{"compound": "vanadium diselenide/monolayer bismuth oxyiodide", "method": "ML-r2SCAN+rVV10", "unrelaxed work of separation [J/m²]": 0.25}
{"compound": "monolayer HfS2 on Cd(10-10)", "method": "ML-r2SCAN+rVV10", "unrelaxed work of separation [J/m²]": 0.45}
{"compound": "hafnium ditelluride/monolayer palladium disulfide", "method": "ML-r2SCAN+rVV10", "unrelaxed work of separation [J/m²]": 0.26}
{"compound": "nickel (111)/monolayer molybdenum diselenide", "method": "ML-r2SCAN+rVV10", "unrelaxed work of separation [J/m²]": 1.24}